Machine-learning estimates, not calculations

1. monoclinic HfO2, nearest-neighbor pair of interstitial H and interstitial C: estimated HSE06 (remark: shallow levels aren't counted) CBM-referenced depth of ε(+5/+3) 3.34 eV